# A fitted model's guesses for real and hypothetical materials

formula  space group  system  theory  remark  result
SrCa6Pt  C2/c  Ca and Sr on each other's sites, charge: 0  ML-r²SCAN  -  formation energy of a close antisite pair 0.07 eV
V5Bi4Fe  P-3m1  -  ML-r²SCAN  -  incompressibility 47.9 GPa
Zn0.1875Cd0.8125Se/Hg0.25Zn0.1875Mg0.5625Se heterojunction (substrate: InP(001))  -  -  ML-HSE06 + spin-orbit coupling  this method failed a lab check  valence-band offset (Zn0.1875Cd0.8125Se minus Hg0.25Zn0.1875Mg0.5625Se) 0.27 eV
Sc4TaTiNb3Ge3O24  P21  interstitial Sc  ML-HSE06  further charges may be stable  (+/0) thermodynamic transition level above the valence band edge 3.95 eV
1L-MoSSe (S side down)/CoSi2(111)  -  -  ML-r2SCAN+rVV10 with HSE06 band edges  this method failed a lab check  φ_Bn 0.77 eV
Mg3B2S6  C2/c  -  ML-HSE06  -  electronic contribution to the dielectric constant 4.47
a-La0.68Si0.32OxNy (N/(N+O) = 0.09)  -  -  ML-HSE06  a learned potential made the glass  estimated electronic gap counting tail states 4.59 eV
FeSi4Cu3Se  P21/m  -  ML-HSE06  -  estimated bandgap 0.00 eV
1L-HfS2/Ir(100)  -  -  ML-r2SCAN+rVV10  -  work of adhesion W_adh for rigid separation 2.03 J/m^2
a-In2O3-SnO2-SiO2 (25.4 mol% SnO2 and 25.4 mol% SiO2, balance In2O3)  -  -  ML-r²SCAN  a learned potential made the glass  dielectric constant κ (static) 13.8
Ba2SrWO6  R-3  K on Ba's site  ML-r2SCAN with HSE06 band edges  further charges may be stable  acceptor ionization energy (0/−) 1.09 eV
Sb (antimony)  R-3m  dilute Pd solute  ML-r2SCAN+rVV10  -  solution enthalpy referenced to the pure solute element 0.13 eV
Au3Pd  Cmce  Au and Pd on each other's sites, charge: 0  ML-r²SCAN  -  formation energy of a close antisite pair 0.20 eV
SrCa2Sn3Te6  C2/m  Sm atom occupying a Sr lattice site (Sm_Sr)  ML-r2SCAN+rVV10 with HSE06 band edges  further charges may be stable; 4f levels left out  (+/0) thermodynamic transition level above the valence band edge 1.38 eV
ordered SrTe0.25Se0.75  P21/c  -  ML-HSE06  -  electronic contribution to the dielectric constant 4.82
Zr3Ge(100) [P42/n] covered by Nd(0001) [P63/mmc]  -  -  ML-r2SCAN+rVV10  this method failed a lab check  work of interfacial separation 2.56 J/m^2